Machine-learning estimates, not calculations

formula; method; remark; result
Cu(001) deposited on MgTiO3(0001); ML-predicted r2SCAN+rVV10; this method failed a lab check: a work of adhesion's change between two substrates; ideal work of separation (W_sep) 0.89 J/m2
Pnma YCuS2(100) on Cmcm KCuO2(110); ML-predicted r2SCAN+rVV10; -; separation work 0.9 J/m2
P42/n Nb3Si(100) on P43212 ZnP2(001); ML-predicted r2SCAN+rVV10; this method failed a lab check: work of separation; separation work 2.58 J/m2
film of Pt3Si(110) on hexagonal GaN(0001)A; ML-predicted r2SCAN+rVV10; this method failed a lab check: work of separation; separation work 3.23 J/m2
film of hexagonal MoTe2(0001) on CsH(100); ML-predicted r2SCAN+rVV10; -; separation work 0.3 J/m2
film of LiPd(0001) on B(11-20); ML-predicted r2SCAN+rVV10; this method failed a lab check: work of separation; separation work 2.81 J/m2
film of NiTe2(0001) on tetragonal MoO2(101); ML-predicted r2SCAN+rVV10; -; separation work 0.75 J/m2
film of ZrAl3(001) on CaZn2As2(10-11); ML-predicted r2SCAN+rVV10; this method failed a lab check: work of separation; separation work 1.26 J/m2
film of Cu(100) on TiSe2(0001); ML-predicted r2SCAN+rVV10; -; separation work 1.36 J/m2
film of TiO(20-1) on YPt3(100); ML-predicted r2SCAN+rVV10; -; separation work 4.18 J/m2
film of PrB6(111) on Lu(0001); ML-predicted r2SCAN+rVV10; -; separation work 2.93 J/m2
Fm-3m Th(100) on Fm-3m TbAs(100); ML-predicted r2SCAN+rVV10; -; separation work 2.1 J/m2
film of TaGe2(10-10) on NiAl(110); ML-predicted r2SCAN+rVV10; -; separation work 2.96 J/m2
Sc(0001) deposited on Mg-ended MgB2(0001); ML-predicted r2SCAN+rVV10; this method has passed no lab check, and failed one on pairs that react; ideal work of separation (W_sep) 2.14 J/m2
R-3c GaF3(10-14) on F-43m GaSb(110); ML-predicted r2SCAN+rVV10; -; separation work 0.67 J/m2
film of ZrB12(111) on NbSb2(001); ML-predicted r2SCAN+rVV10; -; separation work 4.12 J/m2